Estimated by a model fitted to DFT

ML-predicted hybrid DFT (HSE06) gives a scandium-for-hafnium substitution paired with a nitrogen-for-oxygen substitution (ScHf–NO) in monoclinic HfO2 (remark: shallow levels aren't counted) a (3+/2+) charge transition level below the CBM of 4.19 eV. ML-estimated hybrid DFT (HSE06) predicts that Al on Zr's site next to interstitial O in monoclinic ZrO2 (space group P21/c) has a binding energy of the complex (Fermi level at the host's own trapped hole's level, energy cost of separating the pair) of 0.88 eV.